Surrogate-model predictions

Within estimated HSE06, Ag on Hf's site next to Mg on Hf's site in ferroelectric orthorhombic HfO2 (remark: shallow levels aren't counted) is found to have an energy of the 0/-1 transition above the valence band top of 0.91 eV.